Rough figures, taken from calculations and perturbed at random

C (Fd-3m), O migration by the interstitial mechanism, diamond-cubic, charge 0
functional: approximate HSE06
rate-limiting migration barrier (in all three dimensions): 3.19 eV